According to ML-DFT-r2SCAN, Au3Ba2MoSi (Pmm2, No. 25) has a localised surface plasmon Q factor (−ε_1/ε_2) for 633 nm light of 0.0.

At the ML-DFT-r2SCAN level, AuIrRh (P4/nmm, No. 129) shows a localised surface plasmon Q factor (−ε_1/ε_2) for 633 nm light of 0.8.

According to ML-DFT-r2SCAN, SrCu3Ga2 (P6/mmm) has a localised surface plasmon Q factor (−ε_1/ε_2) for 633 nm light of 0.5.

At the ML-DFT-r2SCAN level, As4Rh6Zn (P-6m2, No. 187) shows a localised surface plasmon Q factor (−ε_1/ε_2) for 633 nm light of 0.0.